RbCdCl3 in Pnma, Cd on Rb's site / ML-DFT-HSE06 (remark: further charges may be stable) / transition level ε(1+/0) measured from the VBM 3.81 eV
BiGaTeO6 in P312, Cr on Ga's site / ML-DD-RSH-CAM (remark: further charges may be stable) / transition level ε(1+/0) measured from the VBM 0.60 eV
Zn3AlAsSe3 in C2221, Si on Zn's site / ML-DFT-HSE06 (remark: further charges may be stable) / transition level ε(1+/0) measured from the VBM 1.66 eV
calcium-ferrite-type CaCo2O4, yttrium on the calcium site (Y_Ca) / ML-DFT-HSE06 (remark: further charges may be stable) / transition level ε(1+/0) measured from the VBM 2.48 eV
Ba3S4I2 in C2/c, O on I's site / ML-r2SCAN+rVV10 with HSE06 band edges (remark: further charges may be stable) / transition level ε(1+/0) measured from the VBM 0.55 eV
PtOF2 in Pca2_1, bromine on the oxygen site (Br_O) / ML-r2SCAN+rVV10 with HSE06 band edges (remark: further charges may be stable) / transition level ε(1+/0) measured from the VBM 1.61 eV
praseodymium(III) oxide in C2/m, interstitial oxygen (O_i) / ML-r2SCAN with HSE06 band edges (remark: further charges may be stable; 4f levels left out) / transition level ε(1+/0) measured from the VBM 0.60 eV
Ca4Mn3FeSn2S10 in P-1, scandium on the tin site (Sc_Sn) / ML-r2SCAN+rVV10 with HSE06 band edges (remark: further charges may be stable) / transition level ε(1+/0) measured from the VBM 1.67 eV